Surrogate-model predictions

According to ML-estimated r2SCAN+rVV10, La(001) bonded to La-terminated La2SiO5(010) (X1 oxyorthosilicate type) (remark: this method failed a lab check: a work of adhesion's change between two substrates) has a W_sep of 1.31 J/m2.

According to ML-estimated r2SCAN+rVV10, Pm-3m TbHg(111) on P63/mmc Ta2AlC(0001) has a W_sep of 3.27 J/m2.

According to ML-estimated r2SCAN+rVV10, P63/mmc Ru(10-11)/P312 SrGeTeO6(0001) (remark: this method failed a lab check: work of separation) has a W_sep of 0.54 J/m2.

At the ML-estimated r2SCAN+rVV10 level, Fm-3m YSe(100)/P21/m HfTe3(001) shows a W_sep of 1.21 J/m2.

According to ML-estimated r2SCAN+rVV10, Cmcm ZrSi(001) on Pna21 MgGeN2(010) (remark: this method failed a lab check: work of separation) has a W_sep of 2.14 J/m2.

At the ML-estimated r2SCAN+rVV10 level, R3c Ag3AsS3(11-20)/Fm-3m CoO(100) shows a W_sep of 0.8 J/m2.

According to ML-estimated r2SCAN+rVV10, R-3m RbHoS2(0001) on Fd-3m CoAl2O4(100) has a W_sep of 0.5 J/m2.

According to ML-estimated r2SCAN+rVV10, Pm-3m YbIn(111) on P-3m1 Mg3Sb2(10-11) (remark: this method failed a lab check: work of separation) has a W_sep of 1.09 J/m2.

At the ML-estimated r2SCAN+rVV10 level, Fm-3m TaN(100)/I4/mmm CaO2(001) (remark: this method failed a lab check: work of separation) shows a W_sep of 2.6 J/m2.

According to ML-estimated r2SCAN+rVV10, Fm-3m Cu(100)/I-43d Sc4C3(110) (remark: this method failed a lab check: work of separation) has a W_sep of 2.29 J/m2.

According to ML-estimated r2SCAN+rVV10, P63mc AlN(11-20)/Cmcm CsCuO(100) has a W_sep of 1.36 J/m2.

At the ML-estimated r2SCAN+rVV10 level, Pnma Pt3Ge2(100)/P4/mmm MnIr(110) shows a W_sep of 4.07 J/m2.

According to ML-estimated r2SCAN+rVV10, Ir(001) bonded to B-terminated MoB2(0001) (rhombohedral MoB2 type) (remark: this method has passed no lab check, and failed one on pairs that react) has a W_sep of 4.98 J/m2.

According to ML-estimated r2SCAN+rVV10, P4/mmm Ba2Nb5O9(001) on P42/mnm ZnF2(100) (remark: this method failed a lab check: work of separation) has a W_sep of 1.25 J/m2.

At the ML-estimated r2SCAN+rVV10 level, Fm-3m YB12(111)/Pa-3 MgSe2(100) (remark: this method failed a lab check: work of separation) shows a W_sep of 1.23 J/m2.

At the ML-estimated r2SCAN+rVV10 level, C2/m Ga2O3(100)/F-43m InSb(100) shows a W_sep of 0.41 J/m2.

According to ML-estimated r2SCAN+rVV10, I4/mmm Pt2Si(112)/P4/mmm Sr2Nb5O9(001) has a W_sep of 1.74 J/m2.

According to ML-estimated r2SCAN+rVV10, Pbcn BiVO4(010)/P-3m1 La2O3(01-11) has a W_sep of 1.08 J/m2.

According to ML-estimated r2SCAN+rVV10, Pnnm CrB4(001) on Pm-3m Ni3Si(110) has a W_sep of 4.83 J/m2.

According to ML-estimated r2SCAN+rVV10, F-43m InAs(110)/Fddd Ag2SeO4(011) has a W_sep of 0.95 J/m2.

According to ML-estimated r2SCAN+rVV10, Fm-3m Ac(100)/Cmcm VB(010) has a W_sep of 2.37 J/m2.

At the ML-estimated r2SCAN+rVV10 level, I4/mcm Pt3Ge(112) on Pm-3m ScPd3(110) shows a W_sep of 3.59 J/m2.

At the ML-estimated r2SCAN+rVV10 level, Fm-3m TaN(100) on Pm-3m MgPd(111) shows a W_sep of 1.98 J/m2.

According to ML-estimated r2SCAN+rVV10, Fm-3m Au(110) on Fm-3m ScB12(110) has a W_sep of 3.12 J/m2.